Neural-network predictions for known or invented materials

ML-DFT (r2SCAN) run on Cs16Ni21Te32Pd8Ru3 [P1] finished: states at the Fermi level = 0.355 per eV per atom
ML-DFT (r2SCAN) run on Y5In8Si3Pd4Au4 [C2/m, #12] finished: states at the Fermi level = 0.323 per eV per atom
ML-DFT (r2SCAN) run on Zr6Ti6Ge4Pd5Au9 [Cmmm, #65] finished: states at the Fermi level = 0.527 per eV per atom
ML-DFT (r2SCAN) run on SrCaNiZn [Amm2, #38] finished: states at the Fermi level = 0.585 per eV per atom
ML-DFT (r2SCAN) run on Pt2AuGa [Fm-3m, #225] finished: states at the Fermi level = 0.347 per eV per atom
ML-DFT (r2SCAN) run on CuMo8Zn2 [C2/m] finished: states at the Fermi level = 0.526 per eV per atom
ML-DFT (r2SCAN) run on FeIr5Mg6 [Cmmm] finished: states at the Fermi level = 0.370 per eV per atom
ML-DFT (r2SCAN) run on TiZr2Cu [P42/mmc, #131] finished: states at the Fermi level = 0.98 per eV per atom
ML-DFT (r2SCAN) run on ZnRhLi3 [Cmcm] finished: states at the Fermi level = 0.307 per eV per atom
ML-r2SCAN+rVV10 run on Na6PaTa2Te9 [P-42m] finished: states at the Fermi level = 0.286 per eV per atom
ML-DFT (r2SCAN) run on Y9Mn2Cr3Ge2C3 [Pmm2, #25] finished: states at the Fermi level = 0.406 per eV per atom
ML-DFT (r2SCAN) run on Nb5MnSb2 [I4/mcm, #140] finished: states at the Fermi level = 0.591 per eV per atom
ML-DFT (r2SCAN) run on Ag2AsPd2Pt8 [Cmmm, #65] finished: states at the Fermi level = 0.82 per eV per atom
ML-DFT (r2SCAN) run on Ca2CuBe2P3 [P63/mmc, #194] finished: states at the Fermi level = 0.0339 per eV per atom
ML-DFT (r2SCAN) run on Y6Au5Ga [Immm, #71] finished: states at the Fermi level = 0.520 per eV per atom
ML-DFT (r2SCAN) run on AgIrPO6 [P-31c, #163] finished: states at the Fermi level = 0.275 per eV per atom
ML-DFT (r2SCAN) run on TiNbAu2 [Cmmm] finished: states at the Fermi level = 0.655 per eV per atom
ML-DFT (r2SCAN) run on Sc4GeBiO2 [P2/m, #10] finished: states at the Fermi level = 0.379 per eV per atom
ML-DFT (r2SCAN) run on CaIr2P2 [P-3m1, #164] finished: states at the Fermi level = 0.422 per eV per atom
ML-r2SCAN+rVV10 run on InGeSe [P21/m, #11] finished: states at the Fermi level = 0.075 per eV per atom
ML-DFT (r2SCAN) run on Ta5VFe4GeRh5 [Immm] finished: states at the Fermi level = 0.532 per eV per atom
ML-DFT (r2SCAN) run on BaRhAuGa2 [P4/nmm, #129] finished: states at the Fermi level = 0.474 per eV per atom
ML-DFT (r2SCAN) run on Ca4Y3ScAg8 [Im-3m, #229] finished: states at the Fermi level = 0.77 per eV per atom
ML-DFT (r2SCAN) run on Cu2PtSe4 [P-1, #2] finished: states at the Fermi level = 0.407 per eV per atom